Estimated by a model fitted to DFT

Formula; Theory; Ideal work of separation (W_sep) [J/m^2]
MnTiO3(01-12) grown on K2S(110); ML-predicted r2SCAN+rVV10; 0.7